Surrogate-model predictions

{"compound": "Pnma CoB(110) on Pmn21 Cu2MgSiS4(010)", "method": "ML-estimated r2SCAN+rVV10", "remark": "this method failed a lab check: work of separation", "work of interfacial separation [J m-2]": 1.85}
{"compound": "WSi2(101) [I4/mmm]/CaSO4(100) [Cmcm] stack", "method": "ML-estimated r2SCAN+rVV10", "remark": "this method failed a lab check: work of separation", "work of interfacial separation [J m-2]": 0.38}
{"compound": "PaAs(100) [Fm-3m]/HfTe3(001) [P21/m] stack", "method": "ML-estimated r2SCAN+rVV10", "work of interfacial separation [J m-2]": 1.1}
{"compound": "Cmcm Nb2B3(010) on P-6m2 WC(10-10)", "method": "ML-estimated r2SCAN+rVV10", "work of interfacial separation [J m-2]": 5.01}
{"compound": "Ta(110) [Im-3m]/Sr2Ge(010) [Pnma] stack", "method": "ML-estimated r2SCAN+rVV10", "remark": "this method failed a lab check: work of separation", "work of interfacial separation [J m-2]": 2.16}
{"compound": "P4132 Nb3Al2C(110) on Pca21 ZrO2(110)", "method": "ML-estimated r2SCAN+rVV10", "remark": "this method failed a lab check: work of separation", "work of interfacial separation [J m-2]": 2.39}
{"compound": "Ru(0001) [P63/mmc]/SnTe(111) [Fm-3m] stack", "method": "ML-estimated r2SCAN+rVV10", "remark": "this method failed a lab check: work of separation", "work of interfacial separation [J m-2]": 1.33}
{"compound": "Pd(110) [Fm-3m]/ZnGeAs2(100) [I-42d] stack", "method": "ML-estimated r2SCAN+rVV10", "remark": "this method failed a lab check: work of separation", "work of interfacial separation [J m-2]": 2.95}